crystal, space group, method, result
Mg7Sc42VMo4Rh14, P-1, ML-r2SCAN meta-GGA, lowest plasma frequency 1.23 eV
ScMg14In, P4/mmm, ML-r2SCAN meta-GGA, permittivity at 633 nm (ε2) 15.1
Ti2Pt2SnZn, Pm, ML-r2SCAN shifted to the HSE06 gap, refractive index at 589 nm 5.95
SrTaIr, P4/nmm, ML-r2SCAN meta-GGA, Poisson ratio 0.299
Lu8RhC18, Cmcm, ML-r2SCAN meta-GGA, Young's modulus 187 GPa
BaCrSeO6, C2, ML-r2SCAN meta-GGA, largest spin moment within a sphere 1.57 μB
Ca8RhGa2, C2/m, ML-r2SCAN meta-GGA, absorption of a small sphere in water (700 to 1350 nm) 6.91 μm²/μm³
C3H6ZnO6, C2/c, ML-r2SCAN+SOC, conduction spin splitting 0.0 meV
RhNiGa2, Pmn21, ML-r2SCAN meta-GGA, width of hyperbolic range 0.000 eV
Ba2Bi2NiTi3O12, P-1, ML-r2SCAN+rVV10, estimated least direct gap 2.42 eV
K2Se, Fm-3m, ML-r2SCAN+rVV10, Debye temperature of the mean phonon frequency 200 K
HfMn2Ge2, I4/mmm, ML-r2SCAN meta-GGA, spin polarisation at Fermi level -10 %
Hf5Sc3SbP6, I41/amd, ML-r2SCAN meta-GGA, wavelength (dip in reflectance) 599 nm
MgCuMnO4, Pmc21, ML-r2SCAN+U, lead of parallel spins over the best other order -13 meV per magnetic atom
Y3GaO, Pm-3m, ML-r2SCAN+rVV10, reflectance (633 nm) 61.4 %
Ni5In2Zn2, C2/m, ML-r2SCAN meta-GGA, rms Fermi velocity 4.24 ×10⁵ m/s